Estimates from a network trained on simulations for materials that may not exist (not first-principles results)

When GaAsO₄(01-12) deposited on TiN(100) is calculated with ML-r2SCAN+rVV10 (remark: this method failed a lab check), the W_sep is 1.7 J m-2.
When Ge₂Sb₂Te₅(0001) deposited on InSiTe₃(0001) is calculated with ML-r2SCAN+rVV10 (remark: this method failed a lab check), the W_sep is 0.3 J m-2.
When Al(100) deposited on Ti₂O₃(01-12) is calculated with ML-r2SCAN+rVV10 (remark: this method failed a lab check), the W_sep is 1.5 J m-2.
We ran ML-r2SCAN+rVV10 on AgGaS₂(110) deposited on bcc W(110) (remark: this method failed a lab check) and found that its W_sep is 2.6 J m-2.
We ran ML-r2SCAN+rVV10 on NaF(100) deposited on La₄Ti₃O₁₂(0001) (remark: this method failed a lab check) and found that its W_sep is 0.7 J m-2.
We ran ML-r2SCAN+rVV10 on CuMnAs(001) deposited on cubic ZrO₂(111) (remark: this method failed a lab check) and found that its W_sep is 1.2 J m-2.
We ran ML-r2SCAN+rVV10 on Pm-3m BaMoO3(110) on R-3m PdCoO2(01-15) (remark: this method failed a lab check) and found that its W_sep is 2.1 J m-2.
When Ti₂GaC(0001) deposited on Li₃As(0001) is calculated with ML-r2SCAN+rVV10 (remark: this method failed a lab check), the W_sep is 1.5 J m-2.
We ran ML-r2SCAN+rVV10 on Hf₃Te₂(001) deposited on rhombohedral InSe(0001) (remark: this method failed a lab check) and found that its W_sep is 0.3 J m-2.
We ran ML-r2SCAN+rVV10 on TiSi₂(010) (Cmcm) deposited on BaGeF₆(01-12) (remark: this method failed a lab check) and found that its W_sep is 0.9 J m-2.
We ran ML-r2SCAN+rVV10 on SrMg(100) deposited on AgGaS₂(110) (remark: this method failed a lab check) and found that its W_sep is 2.0 J m-2.
When Fd-3m HfW2(110) on R-3c Ni3C(01-12) is calculated with ML-r2SCAN+rVV10 (remark: this method failed a lab check), the W_sep is 5.4 J m-2.
We ran ML-r2SCAN+rVV10 on SrSe(100) deposited on Cu₂GeSe₃(010) (remark: this method failed a lab check) and found that its W_sep is 0.4 J m-2.
We ran ML-r2SCAN+rVV10 on ThNi₂(10-11) deposited on La₂O₂Te(101) (remark: this method failed a lab check) and found that its W_sep is 1.2 J m-2.
When CsF(100) deposited on TiN(100) is calculated with ML-r2SCAN+rVV10 (remark: this method failed a lab check), the W_sep is 0.6 J m-2.
When Pnma NiGe(101) on R3m InGaZnO4(11-20) is calculated with ML-r2SCAN+rVV10 (remark: this method failed a lab check), the W_sep is 1.5 J m-2.
When Au(111) deposited on FeSi₂(201) is calculated with ML-r2SCAN+rVV10 (remark: this method failed a lab check), the W_sep is 2.5 J m-2.
When Pnma TiB(001) on P63/mmc Ta2GaC(0001) is calculated with ML-r2SCAN+rVV10 (remark: this method failed a lab check), the W_sep is 4.9 J m-2.
We ran ML-r2SCAN+rVV10 on R3m NiS(11-20) on Fm-3m ErSb(100) (remark: this method failed a lab check) and found that its W_sep is 1.2 J m-2.
When AgSbF₆(110) deposited on Ca₃AsN(100) is calculated with ML-r2SCAN+rVV10 (remark: this method failed a lab check), the W_sep is 2.8 J m-2.
We ran ML-r2SCAN+rVV10 on Cmcm YGe(001) on F-43m TiCoSb(110) (remark: this method failed a lab check) and found that its W_sep is 2.2 J m-2.
When Pna21 ZnSiN2(100) on P4/ncc Sr3SiO5(110) is calculated with ML-r2SCAN+rVV10 (remark: this method failed a lab check), the W_sep is 1.7 J m-2.
We ran ML-r2SCAN+rVV10 on CuAlS₂(101) deposited on GdTaO₄(001) (remark: this method failed a lab check) and found that its W_sep is 1.0 J m-2.
When SiC(100) (F-43m) deposited on FeSi(110) is calculated with ML-r2SCAN+rVV10 (remark: this method failed a lab check), the W_sep is 4.6 J m-2.